A fitted model's guesses for materials that may not exist (not calculations).

With ML-r2SCAN+rVV10, we obtain for orthorhombic PtO2 (100)/cubic Cu3NbSe4 (110) (remark: this method failed a lab check) a work of separation W_sep of 1.4 J/m2.
Calculations on cubic Xe (110)/hexagonal WSe2 (0001) with ML-r2SCAN+rVV10 (remark: this method failed a lab check) yield a work of separation W_sep of 0.2 J/m2.
Calculations on orthorhombic NbB (010)/tetragonal Sr3Ti2O7 (001) with ML-r2SCAN+rVV10 (remark: this method failed a lab check) yield a work of separation W_sep of 1.6 J/m2.
With ML-r2SCAN+rVV10, we obtain for hexagonal Ho (10-10)/tetragonal KAlF4 (001) (remark: this method failed a lab check) a work of separation W_sep of 0.2 J/m2.
With ML-r2SCAN+rVV10, we obtain for tetragonal AlGaAs2 (112) [zincblende (110)]/rhombohedral Sr3V2O8 (0001) (remark: this method failed a lab check) a work of separation W_sep of 0.5 J/m2.
Calculations on trigonal CaI2 (0001)/cubic La2Zr2O7 (110) with ML-r2SCAN+rVV10 (remark: this method failed a lab check) yield a work of separation W_sep of 0.2 J/m2.
With ML-r2SCAN+rVV10, we obtain for F-43m ScAuSn(100) on Pm-3m HoTl(100) (remark: this method failed a lab check) a work of separation W_sep of 2.6 J/m2.
Calculations on F-43m CdTe(111)B on P-3m1 CaMg2Sb2(0001) with ML-r2SCAN+rVV10 (remark: this method failed a lab check) yield a work of separation W_sep of 0.8 J/m2.
With ML-r2SCAN+rVV10, we obtain for rhombohedral MnTiO3 (01-12)/cubic Rb2S (110), lattice match 2 (remark: this method failed a lab check) a work of separation W_sep of 0.7 J/m2.
Calculations on tetragonal CuAlTe2 (110)/tetragonal Ba2OTe (001) with ML-r2SCAN+rVV10 (remark: this method failed a lab check) yield a work of separation W_sep of 0.3 J/m2.
Calculations on cubic SrTe (100)/cubic TmIn3 (100) with ML-r2SCAN+rVV10 (remark: this method failed a lab check) yield a work of separation W_sep of 0.8 J/m2.
Calculations on cubic NaCl (100)/monoclinic Ba3As14 (010) with ML-r2SCAN+rVV10 (remark: this method failed a lab check) yield a work of separation W_sep of 0.2 J/m2.
With ML-r2SCAN+rVV10, we obtain for cubic V (110)/hexagonal TaSi2 (0001), lattice match 2 (remark: this method failed a lab check) a work of separation W_sep of 5.4 J/m2.
With ML-r2SCAN+rVV10, we obtain for hexagonal WB2 (10-12)/orthorhombic FeAl3Si2 (001) (remark: this method failed a lab check) a work of separation W_sep of 3.4 J/m2.
Calculations on cubic YH2 (110)/cubic NiAl (111) with ML-r2SCAN+rVV10 (remark: this method failed a lab check) yield a work of separation W_sep of 2.6 J/m2.
Calculations on cubic LuS (100)/orthorhombic YAlO3 (001) with ML-r2SCAN+rVV10 (remark: this method failed a lab check) yield a work of separation W_sep of 1.5 J/m2.
With ML-r2SCAN+rVV10, we obtain for orthorhombic NiSi (001)/hexagonal InSb (11-20) (remark: this method failed a lab check) a work of separation W_sep of 1.4 J/m2.
Calculations on InSe (0001) (P-6m2)/monoclinic Ba2TiO4 (001) with ML-r2SCAN+rVV10 (remark: this method failed a lab check) yield a work of separation W_sep of 0.2 J/m2.
Calculations on I4/mmm NbPd3(001) on P42/mnm TiO2(100), fit 3 with ML-r2SCAN+rVV10 (remark: this method failed a lab check) yield a work of separation W_sep of 2.2 J/m2.
Calculations on orthorhombic Mo2C (010)/orthorhombic MgGeN2 (010) with ML-r2SCAN+rVV10 (remark: this method failed a lab check) yield a work of separation W_sep of 3.6 J/m2.
Calculations on hexagonal MnTe (0001)/tetragonal AgGaTe2 (103) with ML-r2SCAN+rVV10 (remark: this method failed a lab check) yield a work of separation W_sep of 0.7 J/m2.
Calculations on tetragonal ZrO2 (100)/tetragonal CuGaSe2 (101) with ML-r2SCAN+rVV10 (remark: this method failed a lab check) yield a work of separation W_sep of 0.8 J/m2.
Calculations on I4/mcm Zr2Ni(101) on R-3m KNdTe2(0001) with ML-r2SCAN+rVV10 (remark: this method failed a lab check) yield a work of separation W_sep of 0.5 J/m2.
Calculations on monoclinic Ga2O3 (100)/cubic MgO (100), lattice match 2 with ML-r2SCAN+rVV10 (remark: this method failed a lab check) yield a work of separation W_sep of 1.6 J/m2.
With ML-r2SCAN+rVV10, we obtain for P63mc ZnS(0001)A [4H polytype] on I-42d AgGaTe2(110) (remark: this method failed a lab check) a work of separation W_sep of 0.7 J/m2.
With ML-r2SCAN+rVV10, we obtain for hexagonal Ti (0001)/hexagonal CdS (10-10) (remark: this method failed a lab check) a work of separation W_sep of 2.5 J/m2.
With ML-r2SCAN+rVV10, we obtain for orthorhombic CaSO4 (010)/tetragonal Sr4As2O (001) (remark: this method failed a lab check) a work of separation W_sep of 0.5 J/m2.
Calculations on Fm-3m CoSi2(110) on C2/m CuAl(001), fit 3 with ML-r2SCAN+rVV10 (remark: this method failed a lab check) yield a work of separation W_sep of 2.9 J/m2.
With ML-r2SCAN+rVV10, we obtain for tetragonal Ba2CaWO6 (112)/cubic AlP (111)A (remark: this method failed a lab check) a work of separation W_sep of 1.8 J/m2.
Calculations on P4/mmm TiAl(110) on F-43m GaAs(110) with ML-r2SCAN+rVV10 (remark: this method failed a lab check) yield a work of separation W_sep of 1.7 J/m2.
Calculations on trigonal Ti3O (0001)/cubic LaMg3 (100) with ML-r2SCAN+rVV10 (remark: this method failed a lab check) yield a work of separation W_sep of 2.6 J/m2.
With ML-r2SCAN+rVV10, we obtain for cubic ScAl3 (111)/orthorhombic AlGaN2 (010) [wurtzite (10-10)] (remark: this method failed a lab check) a work of separation W_sep of 2.3 J/m2.